At the ML-DFT-HSE06 level, SrAl2Si2O8 (P-3) shows an electronic contribution to the polarizability of 13.6 Å³ per formula unit.

According to ML-DFT-HSE06, Lu1 O4 Pu1 (P4/mmm) has an electronic contribution to the polarizability of 11.1 Å³ per formula unit.

According to ML-DFT-HSE06, Ba1 O9 Ru1 Ti3 (P2$_1$2$_1$2$_1$) has an electronic contribution to the polarizability of 26.1 Å³ per formula unit.

At the ML-r2SCAN and r2SCAN+rVV10 level, germanium ditelluride (Fdd2) shows an electronic contribution to the polarizability of 18.7 Å³ per formula unit.

According to ML-DFT-HSE06, Ga1 Hg1 Mo2 O10 Si1 (Pa$\bar{3}$) has an electronic contribution to the polarizability of 24.4 Å³ per formula unit.

At the ML-DFT-HSE06 level, H1 Ho1 Se2 (P2$_1$/m) shows an electronic contribution to the polarizability of 12.8 Å³ per formula unit.

According to ML-DFT-HSE06, Ba1 O12 Sr2 Y6 (P$\bar{6}$) has an electronic contribution to the polarizability of 35.8 Å³ per formula unit.

At the ML-DFT-HSE06 level, Cs2 Pa1 Se3 (Cmcm) shows an electronic contribution to the polarizability of 28.5 Å³ per formula unit.